{"compound": "Ni₂As₂S₆ (010)", "space_group": "P2₁/c", "system": "from the bulk band edges", "method": "ML-HSE06", "valence band maximum below the vacuum level [eV]": 6.53}
{"compound": "PdWO4", "space_group": "I-43m", "system": "(111) surface, from the bulk band edges", "method": "ML-HSE06", "valence band maximum below the vacuum level [eV]": 7.62}
{"compound": "Ba3Ca6Mg2As2S8", "space_group": "P-1", "system": "(010) surface, from the bulk band edges", "method": "ML-HSE06", "valence band maximum below the vacuum level [eV]": 3.70}
{"compound": "LaCdO₂(O₂)", "space_group": "Pca2₁", "system": "(320) surface, from the bulk band edges", "method": "ML-r2SCAN+U", "valence band maximum below the vacuum level [eV]": 5.22}
{"compound": "NaBeH₃ (010)", "space_group": "P2₁/c", "system": "from the bulk band edges", "method": "ML-HSE06", "valence band maximum below the vacuum level [eV]": 6.65}
{"compound": "BaGa₂Sb₂O₇ (011̄2)", "space_group": "R32", "system": "from the bulk band edges", "method": "ML-r²SCAN", "valence band maximum below the vacuum level [eV]": 6.14}
{"compound": "LiPrSiO₄ (010)", "space_group": "Pnma", "system": "from the bulk band edges", "method": "ML-HSE06", "remark": "4f levels left out", "valence band maximum below the vacuum level [eV]": 7.03}
{"compound": "Ba₃LaIrO₆ (101̄4)", "space_group": "R3̄c", "system": "from the bulk band edges", "method": "ML-HSE06", "valence band maximum below the vacuum level [eV]": 3.18}